Surrogate-model predictions

R-3 CaSnF6(01-12) on Pnna BiTaO4(010) was studied in estimated r²SCAN+rVV10, where its work of separation W_sep equals 0.2 J/m^2.

R-3m MoB2(10-14) on Pnma Co2Si(001) was studied in estimated r²SCAN+rVV10, where its work of separation W_sep equals 4 J/m^2.

Pm-3m TbHg(111) on P4/nmm TmOI(001) was studied in estimated r²SCAN+rVV10 (remark: this method failed a lab check: work of separation), where its work of separation W_sep equals 1.01 J/m^2.

the hexagonal Pt2B(10-10)/cubic HfC(100) interface was studied in estimated r²SCAN+rVV10, where its work of separation W_sep equals 3.29 J/m^2.

Within estimated r²SCAN+rVV10, Pbcn MgNb2O6(100) on P63/mmc AgCoO2(0001) is found to have a work of separation W_sep of 1.62 J/m^2.

Within estimated r²SCAN+rVV10, the trigonal Ti2O(10-10)/hexagonal MoN(11-20) interface is found to have a work of separation W_sep of 5.46 J/m^2.

Within estimated r²SCAN+rVV10, Fm-3m Al(110) on P63/mmc Os(0001) is found to have a work of separation W_sep of 3.59 J/m^2.

Within estimated r²SCAN+rVV10, Fm-3m Rh(111) on P4/nmm SrHBr(001) (remark: this method failed a lab check: work of separation) is found to have a work of separation W_sep of 0.52 J/m^2.

the orthorhombic BaZnOS(010)/hexagonal SrAgP(10-12) interface was studied in estimated r²SCAN+rVV10, where its work of separation W_sep equals 0.6 J/m^2.

the bcc V(110)/hexagonal Pt2Ge(10-11) interface was studied in estimated r²SCAN+rVV10, where its work of separation W_sep equals 4.85 J/m^2.

the α-MoGe2(001)/cubic AcH2(111) interface was studied in estimated r²SCAN+rVV10, where its work of separation W_sep equals 2.12 J/m^2.

I4/mcm Mo5Si3(110) on P63/mmc Zr(0001) was studied in estimated r²SCAN+rVV10, where its work of separation W_sep equals 4.1 J/m^2.

the fcc Th(100)/tetragonal KAlF4(001) interface was studied in estimated r²SCAN+rVV10 (remark: this method failed a lab check: work of separation), where its work of separation W_sep equals 0.24 J/m^2.

Within estimated r²SCAN+rVV10, the L21 Co2MnAl(100)/cubic Si(100) interface (remark: this method failed a lab check: work of separation) is found to have a work of separation W_sep of 4.34 J/m^2.

Within estimated r²SCAN+rVV10, the cubic ZrIr3(100)/stannite Cu2CdGeTe4(001) interface (remark: this method failed a lab check: work of separation) is found to have a work of separation W_sep of 2.82 J/m^2.

Within estimated r²SCAN+rVV10, Mo(110) on HfSi(210) (remark: this method has passed no lab check, and failed one on pairs that react) is found to have a work of separation W_sep of 4.09 J/m^2.

Within estimated r²SCAN+rVV10, P63/mmc Ru(10-10) on Pnma SrCaSi(001) (remark: this method failed a lab check: work of separation) is found to have a work of separation W_sep of 2.88 J/m^2.

Within estimated r²SCAN+rVV10, the bcc Ta(100)/rhombohedral CrGeTe3(0001) interface (remark: this method failed a lab check: work of separation) is found to have a work of separation W_sep of 2.18 J/m^2.

the tetragonal W5Si3(100)/tetragonal V5Si3(110) interface was studied in estimated r²SCAN+rVV10, where its work of separation W_sep equals 3.59 J/m^2.

Within estimated r²SCAN+rVV10, the perovskite YScO3(001)/cubic SiGe(110) interface is found to have a work of separation W_sep of 2.07 J/m^2.

the hexagonal Ti2InN(0001)/spinel ZnRh2O4(111) interface was studied in estimated r²SCAN+rVV10 (remark: this method failed a lab check: work of separation), where its work of separation W_sep equals 4.04 J/m^2.

Within estimated r²SCAN+rVV10, the cubic LaPt2(111)/cubic BaO(100) interface (remark: this method failed a lab check: work of separation) is found to have a work of separation W_sep of 1.01 J/m^2.

Within estimated r²SCAN+rVV10, the monoclinic Pt3Si(11-1)/PbFCl-type NdOCl(001) interface (remark: this method failed a lab check: work of separation) is found to have a work of separation W_sep of 0.51 J/m^2.

Fm-3m Ni(100) on Fm-3m KCl(100) was studied in estimated r²SCAN+rVV10 (remark: this method failed a lab check: work of separation), where its work of separation W_sep equals 0.44 J/m^2.

P63/mmc Ta4AlC3(0001) on P63/mmc Hf(10-10) was studied in estimated r²SCAN+rVV10, where its work of separation W_sep equals 4.42 J/m^2.

Within estimated r²SCAN+rVV10, Pm-3m YPt3(100) on Fm-3m Ag(100) is found to have a work of separation W_sep of 3.48 J/m^2.

the trigonal Ag2F(10-10)/monoclinic CoGe(001) interface was studied in estimated r²SCAN+rVV10, where its work of separation W_sep equals 2.16 J/m^2.

Within estimated r²SCAN+rVV10, Pbam Ru5Si3(110) on I-42d ZnSnP2(110) (remark: this method failed a lab check: work of separation) is found to have a work of separation W_sep of 3.01 J/m^2.

the C15 ScNi2(110)/hexagonal Ti2AlC(0001) interface was studied in estimated r²SCAN+rVV10, where its work of separation W_sep equals 4.39 J/m^2.

the rhombohedral Sb2Te2Se(0001)/cubic Rb2SnCl6(111) interface was studied in estimated r²SCAN+rVV10, where its work of separation W_sep equals 0.24 J/m^2.

Na(110) on ThO2(111) (fluorite structure) was studied in estimated r²SCAN+rVV10 (remark: this method failed a lab check: a work of adhesion's change between two substrates), where its work of separation W_sep equals 0.37 J/m^2.

Within estimated r²SCAN+rVV10, the tetragonal Mo5Si3(110)/tetragonal AlInAs2(100) [zincblende (110)] interface (remark: this method failed a lab check: work of separation) is found to have a work of separation W_sep of 2.42 J/m^2.